A fitted model's guesses (not simulated directly).

| Formula | Symmetry | Case | Functional | Result |
|---|---|---|---|---|
| monoclinic MoCrLaBaO6 | Pc, #7 | - | ML-r2SCAN+U | v_t 3.49 km s⁻¹ |
| tetragonal intermetallic Mg5Pt4Ti4 | I4/m, #87 | - | ML-r2SCAN | elastic stiffness constant C12 87 GPa |
| triclinic potassium aluminum tin phosphide (KAl3SnP4) | P-1, #2 | - | ML-r2SCAN+rVV10 | elastic stiffness constant C44 24.9 GPa |
| monoclinic intermetallic Y2AuBe | P2_1/m, #11 | - | ML-r2SCAN | minimum plasma energy ħω_p 2.28 eV |
| Na3Ac2RhSe6 | C2/m | - | ML-r2SCAN+rVV10 | energy spacing of the two uppermost valence bands 0.028 eV |
| AgGa | P21/m | - | ML-r2SCAN | absorptive part of the interband relative permittivity at 0.5 eV 76 |
| ZnSiAs2(100) on Ca4Al6O13(100) | - | - | ML-r2SCAN+rVV10 | closest atomic contact across the interface 1.69 angstrom |
| monoclinic gadolinium titanium oxide (Gd2TiO5) | C2/c, #15 | at T = 300 K | ML-r2SCAN | heat-carrier mean free path (median) 23.6 nm |